# ML estimates for known or invented materials

ML-PBEsol predicts that monoclinic TiTaCrCo3Ge2Bi (Cm) has a ΔE_f of -0.28 eV/atom. ML-r2SCAN+rVV10 predicts that monoclinic CsKGeS3 (C2/m) has a hole mass of 3.10 m0.